Estimates, from a fitted model

For each compound: ML-estimated enthalpy of formation ΔH_f [eV per atom]; ML-estimated average atomic volume [Å³]; ML-estimated modulus of elasticity [GPa]
Gd2Ga4O9 is -2.8 11.8 213
LiPd5 is -0.16 14.5 139
double perovskite Ca3TeO6 is -2.7 12.9 170
LiHoI4 is -1.5 37 21.0
K2CeCsMoF11 is -3.3 17.1 36.5
LaO0.282N0.658 is -2.1 18.1 158
KMoN4 is -0.21 16.9 38.3
Na2PdS2 is -1.0 20 46.1
AgSmSe2 [P21/c] is -1.4 25 64
ZnSi [I41/amd] is 0.01 16.6 115
Y2Te3 is -1.6 34 55
P2H2SeO5 is -1.6 14.1 23.3
LaGa2IF14 is -2.7 14.5 44.3
Zn4N is 0.09 14.2 98
FeBrF6 [P21] is -1.6 15.0 30.0
CaTlGeHO4 is -1.9 14.4 58